Rough figures, taken from calculations and perturbed at random

According to approximate HSE06, the Al_Si-La_Hf complex in HfSiO4 [I41/amd] (remark: Al_Si–La_Hf can rearrange into a lower defect) has a charge transition level (0/-1) below the conduction band minimum of 6.19 eV.

According to approximate HSE06, Al at a site normally held by Hf immediately neighbouring C on the O sublattice in HfZrO4 [Pc] (an ordered alloy) has a +3/0 transition level relative to the CBM (downward) of 2.24 eV.

According to approximate HSE06, Li on Ga's site next to Li on Ga's site in wurtzite GaN [P63mc] (remark: the host may rearrange around Li_Ga–Li_Ga(0); the host may rearrange around Li_Ga–Li_Ga(-1)) has a CBM-referenced depth of ε(0/-1) of 1.84 eV.

At the approximate HSE06 level, a complex of C on the O site and a N atom occupying an O site in monoclinic HfO2 (remark: the host may rearrange around C_O–N_O(+5); a level of C_O–N_O may be missing) shows a charge transition level (+5/+3) below the conduction band minimum of 3.34 eV.

According to approximate HSE06, the first-neighbour pair formed by F at a site normally held by O and one F atom in place of a host O atom in ZrSiO4 [I41/amd] (remark: F_O–F_O(0) has rearranged away from the named sites; the host may rearrange around F_O–F_O(0); the host may rearrange around F_O–F_O(-1)) has a 0/-1 transition level relative to the CBM (downward) of 0.65 eV.

According to approximate HSE06, C on the O sublattice and one Fe atom in place of a host Ga atom on neighbouring sites in beta-Ga2O3 has a +1/0 transition level relative to the CBM (downward) of 1.57 eV.

At the approximate HSE06 level, the first-neighbour pair formed by a vacant Cd site and the Na-on-Cd substitution in zinc-blende CdTe [F-43m] shows a CBM-referenced depth of ε(0/-1) of 0.93 eV.

According to approximate HSE06, a vacancy on the silicon site paired with an O_i interstitial in beta-Si3N4 (remark: v_Si–O_i(-4) may not be converged; the host may rearrange around v_Si–O_i(-5); v_Si–O_i(-5) may not be converged; v_Si–O_i can rearrange into a lower defect) has a -4/-5 level below the conduction band minimum of 2.06 eV.